Calculated results with some random noise added

approximate DFT (r2SCAN) run on BeO (space group P63mc), S migration by the interstitial mechanism, wurtzite, charge +2 finished: E_mig along [1 1 0] = 0.68 eV
approximate hybrid DFT (HSE06) run on monoclinic HfO₂, zirconium–carbon complex (Zr_{Hf}–C_{O}) finished: E_bind (energy cost of separating the pair) for Fermi energy at mid-gap = 0.05 eV
approximate hybrid DFT (HSE06) run on θ-Al₂O₃ (space group C2/m), hydrogen–vacancy complex (Hᵢ–V_{O}) (remark: the atom fills the vacancy) finished: (+/-) transition level above the valence band = 5.22 eV
approximate hybrid DFT (HSE06) run on beta-Ga₂O₃ (space group C2/m), lithium–chlorine complex (Li_{Ga}–Cl_{O}) finished: (+/0) donor level above the valence band = 0.81 eV